| compound | symmetry | method | electron band mass [m_e] |
|---|---|---|---|
| Cs3Gd2Br9 | R-3c | ML-r2SCAN+rVV10 | 22.5 |
| CsK2Br3 | P-3m1 | ML-r2SCAN+rVV10 | 0.39 |
| Sr5Ge2Sb6 | C2/c | ML-r2SCAN | 0.36 |
| CsLiSnS2 | C2/m | ML-r2SCAN+rVV10 | 0.53 |
| Al(NAg3)F3 | Aem2 | ML-r2SCAN+rVV10 | 0.49 |
| C4H5N3 | Cmc2_1 | ML-r2SCAN+rVV10 | 3.1 |
| Zn6Cd3Te2Se8 | F-43m | ML-r2SCAN+rVV10 | 0.155 |
| Y2Hf2Se5Te2 | R3m | ML-r2SCAN+rVV10 | 0.60 |
| NaBC4N4 | P-43m | ML-r2SCAN | 6.8 |
| SrAcCuO4 | Cmcm | ML-r2SCAN | 1.09 |
| AlOH·3H2O | P2_1/c | ML-r2SCAN+rVV10 | 0.53 |
| Gd16H18Cs2N4O12V2 | P-1 | ML-r2SCAN+rVV10 | 3.1 |
| KHg5Pb3Br6Cl5 | R-3m | ML-r2SCAN+rVV10 | 0.54 |
| Ac2H4Se | R-3m | ML-r2SCAN | 0.77 |
| Er6CoBr10 | P-1 | ML-r2SCAN+rVV10 | 12.4 |
| ScSiSe3 | P-31m | ML-r2SCAN | 0.84 |
| SbO(AsO4) | C2/c | ML-r2SCAN+rVV10 | 0.41 |
| Fr2LuAgF6 | Fm-3m | ML-r2SCAN | 0.46 |
| C13H14Fe | Pc | ML-r2SCAN+rVV10 | 6.3 |
| Na2HfGeO5 | P2_1/c | ML-r2SCAN+rVV10 | 0.46 |
| Sr2AtO6H | P1 | ML-r2SCAN | 0.92 |
| KMg(OCN)3 | P2_1/c | ML-r2SCAN | 4.2 |
| Na2GaIr2Pb2I15 | P1 | ML-r2SCAN+rVV10 | 1.57 |
| TiSnBr6 | P2/c | ML-r2SCAN+rVV10 | 4.4 |